# Output of a DFT surrogate for possibly hypothetical materials

Calculations on Co2GaAs in P21 with ML-r2SCAN meta-GGA yield a net moment of 0.001 μB/atom.
Calculations on CuB2O4 in I41/amd with ML-r2SCAN meta-GGA yield a highest longitudinal phonon frequency at gamma of 1240 cm-1.
Calculations on MnCu2Zn3 in Fddd with ML-r2SCAN meta-GGA yield an interband ε2 (0.75 eV) of 53.
With ML-r2SCAN meta-GGA, we obtain for the neutral selenium vacancy (V_Se) in tetragonal Cu2 Ge1 Mg1 Se4 in I-42m, #121 (Se-rich) a unrelaxed formation energy of 3.30 eV.